Surrogate-model predictions

We ran estimated r2SCAN on W(i), q = +6 in Al2O3 (θ-phase) and found that its long-range migration barrier is 2.87 eV.
When Nb substituting for Hf paired with P substituting for Hf in HfO2 in Pca21 is calculated with ML-predicted HSE06 (remark: shallow levels aren't counted), the transition level above valence band (-2/-4) is 5.16 eV.